cubic BaO (100) covered by hexagonal MnTe (10-12) | ML-r2SCAN+rVV10 (remark: this method failed a lab check) | work of separation (WoS) 0.5 J/m^2
Sc2Hf2Zr [Cmcm] | ML-DFT-r2SCAN | bare plasma frequency ω_pl 3.0 eV
Cu2TaMoO6 [R3m] | ML-r2SCAN+U | electron effective mass m* 1.2 m₀
MnNi [P4/mmm], (001) slab | ML-DFT-r2SCAN | workfunction 4.1 eV
CsHgSb [Pbca], Cs self-interstitial (Cs_i), at the defect's most favorable μ limit | ML-r2SCAN with HSE06 band edges (remark: further charges may be stable) | formation energy ΔE_f with the Fermi level at the center of the bandgap 1.4 eV
Fr3ZnH5 [I4/mcm], Zn self-interstitial (Zn_i) | ML-r2SCAN with HSE06 band edges (remark: further charges may be stable) | trap level E_t − E_v (0/-) 3.1 eV
Sc5HfSb6 [C2/m] | ML-r2SCAN+rVV10 | bulk modulus 78 GPa
Al8IO3 [R-3m] | ML-r2SCAN+rVV10 | heat of formation -1.1 eV per atom